Formula	Space group	Case	Method	Remark	Result
AgCuAsO4	I-4, no. 82	Ag-on-As antisite (AgAs), in the growth environment that most promotes this defect	ML-r2SCAN with HSE06 band edges	further charges may be stable	formation energy for EF in the middle of the band gap 4.05 eV
amorphous Zr59P34Ba7 oxide	-	-	ML-r2SCAN	a learned potential made the glass	low-frequency dielectric constant 13.7
PbZnO2	P-3m1, no. 164	-	ML-r2SCAN+U+rVV10	-	bulk modulus B0 40.6 GPa
Ti2Co3Zn	P4/mmm, no. 123	-	ML-r2SCAN	-	bulk modulus B0 154 GPa
Y3Ni25	P-3m1, no. 164	-	ML-r2SCAN	-	bulk resistivity at room temperature 17.5 μΩ·cm
Ag5ScIn2	R-3m	-	ML-PBEsol	-	bulk resistivity at room temperature 17.7 μΩ·cm
TlBaLaSi3O9	Cc	(021) surface	ML-r2SCAN	-	surface energy 0.80 J m⁻²
Rb2Mo3As3	P-6m2	-	ML-r2SCAN	-	ħω_p 1.61 eV
Dy2MgPt2	R-3, no. 148	-	ML-r2SCAN	-	bulk resistivity at room temperature 55 μΩ·cm
crystalline AlTiC2 on top of amorphous Al2O3	-	-	ML-r2SCAN	a learned potential made the glass	unrelaxed W_sep 3.01 J m⁻²
MgGa2GeN4 (110) surface	Pmn21, no. 31	-	ML-r2SCAN	-	surface energy 1.71 J m⁻²
NaLi2Mg6Ga3Te12	P1, no. 1	-	ML-HSE06	-	estimated band gap 2.69 eV
ZnBaSe2 (102) surface	Pnma, no. 62	-	ML-r2SCAN+rVV10	-	ionisation energy 4.73 eV
Cs2(O2)F6 (11-1) surface	P1, no. 1	from the bulk band edges	ML-r2SCAN	-	ionisation energy 6.80 eV
YBiAl2O6	P312	-	ML-r2SCAN	-	formation energy -2.92 eV/atom
Zr11FeO24	P21/c	(100) surface	ML-RPBE	-	*CO adsorption energy ΔE from RPBE -0.51 eV
Zr6CrRh5	Immm, no. 71	-	ML-r2SCAN	-	ħω_p 3.88 eV
SrLaAlHfO6	R3, no. 146	interstitial H atom (H_i)	an ML model of the study of a defect (r2SCAN, against HSE06's band edges)	further charges may be stable	defect formation energy at mid-gap under the most favorable growth conditions 1.64 eV
MgNi18In4SnN6	C2/m	-	ML-HSE06	-	estimated band gap 0.00 eV
LiSrCuGeSe4	I-4, no. 82	-	ML-HSE06	-	formation energy -1.05 eV/atom
rhombohedral Ba3As2O8(01-12)/cubic InP(110) interface	-	-	ML-r2SCAN+rVV10 with HSE06 band edges	-	valence band offset of Ba3As2O8 with respect to InP -3.00 eV
Zn5Ga3Co2Ag5	R3m, no. 160	-	ML-r2SCAN	-	estimated band gap 0.00 eV
NbAu3 (100) surface	Im-3, no. 204	-	ML-r2SCAN+rVV10	-	surface energy 1.64 J m⁻²
Te2Se2O3	P-62c	-	ML-r2SCAN+rVV10	-	effective mass of electrons 0.58 mₑ